# Values estimated by a neural network for real and hypothetical materials (not simulated directly)

With ML-r²SCAN+rVV10, we obtain for Nb₄Sc₃₀Se₁₅ (R3̄m) an elastic constant (C12) of 56 GPa.
Calculations on Sb₂SeTe₂ (R3m) with ML-r²SCAN+rVV10 and r²SCAN yield an elastic constant (C12) of 21 GPa.
With ML-DFT-r2SCAN, we obtain for Ba₂Rh₄Zr₃ (P2₁/c) an elastic constant (C12) of 59 GPa.
With ML-DFT-r2SCAN, we obtain for Ge₂Ir₄PtRh (Pmmm) an elastic constant (C12) of 215 GPa.